Predictions of a model fitted to DFT for possibly hypothetical materials:

## Mo3Cs2O10 [No. 15]
ML-r2SCAN results
shear modulus: 8.1 GPa